# Approximate values from a learned model

crystal	space group	theory	elastic shear modulus [GPa]
C1 Co1 La1	Cmmm, orthorhombic	ML-PBEsol	39.7